amorphous Ge75Zr19In6 oxide; ML-r²SCAN (remark: a learned potential made the glass); static dielectric constant ε_0 8.8
(Si0.92Zr0.08)O2 glass; ML-r²SCAN (remark: a learned potential made the glass); static dielectric constant ε_0 4.30
In-Si-Ge-O glass (cation ratio In:Si:Ge = 65:28:7); ML-r²SCAN (remark: a learned potential made the glass); static dielectric constant ε_0 11.8
amorphous Hf52Al29Ta19 oxide; ML-r²SCAN (remark: a learned potential made the glass); static dielectric constant ε_0 16.2
Hf-Al-Si-O glass (cation ratio Hf:Al:Si = 71:15:14); ML-r²SCAN (remark: a learned potential made the glass); static dielectric constant ε_0 14.9
Al-Si-Zr-O glass (cation ratio Al:Si:Zr = 52:25:23); ML-r²SCAN (remark: a learned potential made the glass); static dielectric constant ε_0 9.7
amorphous Ga55In45 oxide; ML-r²SCAN (remark: a learned potential made the glass); static dielectric constant ε_0 13.7
amorphous Si60B23Al17 oxynitride with 31% N; ML-r²SCAN (remark: a learned potential made the glass); static dielectric constant ε_0 5.43
amorphous Si48B29La23 oxide; ML-r²SCAN (remark: a learned potential made the glass); static dielectric constant ε_0 8.0
Sr-La-O glass (cation ratio Sr:La = 52:48); ML-r²SCAN (remark: a learned potential made the glass); static dielectric constant ε_0 18.8
amorphous N44Hf30Ti26 oxynitride with 47% N; ML-r²SCAN (remark: a learned potential made the glass); static dielectric constant ε_0 21.7
silicon-arsenic-antimony-selenium glass (12 at.% Si, 49 at.% As, 30 at.% Sb and 9 at.% Se); ML-r²SCAN (remark: a learned potential made the glass); static dielectric constant ε_0 22.7
Mg/Zn-doped SnO2 glass (18 cation % Mg and 5 cation % Zn); ML-r²SCAN (remark: a learned potential made the glass); static dielectric constant ε_0 14.1
amorphous Al52B20Si19Ca9 oxide; ML-r²SCAN (remark: a learned potential made the glass); static dielectric constant ε_0 6.64
boron-carbon-oxygen glass (37 at.% B, 43 at.% C and 20 at.% O, density 2.004 g/cm³); ML-r²SCAN (remark: a learned potential made the glass); static dielectric constant ε_0 9.3
Al/B/Li-doped SiO2 glass (9 cation % Al, 6 cation % B and 5 cation % Li); ML-r²SCAN (remark: a learned potential made the glass); static dielectric constant ε_0 4.16